ZrPd3 deposited on AlP(001)
functional: ML-r2SCAN
interface energy: 1.02 J/m²

CoGa3 on Ge(111)
functional: ML-r²SCAN with HSE06 band edges
remark: this method failed a lab check
electron barrier: 0.61 eV

fcc Rh, isolated Cu impurity
functional: ML-r2SCAN
heat of solution from its element: 0.30 eV

rhombohedral BeInAsTe [R3m], Vac_As defect
functional: ML-DD-RSH-CAM
remark: further charges may be stable
transition level above valence band (0/-1): 0.86 eV

amorphous 78ZnO-22La2O3 (mol%)
functional: ML-r²SCAN+rVV10
remark: a learned potential made the glass
formation energy: -2.40 eV/atom

tetragonal Ir12ZnGa3 [P4/mmm]
functional: ML-r2SCAN
plasma frequency: 4.52 eV

tetragonal TlZr3Te2 [P4/mmm]
functional: ML-r²SCAN+D4
shear modulus: 38.2 GPa

Al2SiO5 [P-1], (01-1) surface, from the bulk band edges
functional: ML-r2SCAN
ionization potential: 8.23 eV